Surrogate-model predictions

At the ML-r2SCAN level, Ni on interstitial sites, q = +2 in diamond shows a diffusion barrier of 2.35 eV.

According to ML-predicted HSE06, Ta_Al bound to a nearest-neighbour Al vacancy, q = -1 in Al2O3 [C2/m] (θ-phase) has a migration barrier of 2.84 eV.

According to estimated HSE06, Na migration by the vacancy mechanism in GaSb [F-43m] (zinc-blende, on Ga's site, paired with a vacancy of Ga, charge +1) has an activation energy for migration of 1.7 eV.

According to ML-HSE06, Si substituting for Sc paired with a single P atom replacing O at nearest-neighbour distance in bixbyite Sc2O3 has a binding energy (positive if they attract) (P_O(+1) + Si_Sc(+1) → P_O–Si_Sc(+2)) of 1.35 eV.